Machine-learning estimates, not calculations

crystal & symmetry & case & method & binding energy ((As(Si)–K(i))^•• formed from As(Si)^• + K(i)^•, energy cost of separating the pair) [eV] \\
\hline
4H-SiC & P63mc & As on Si's site next to interstitial K & ML-predicted HSE & -0.44 \\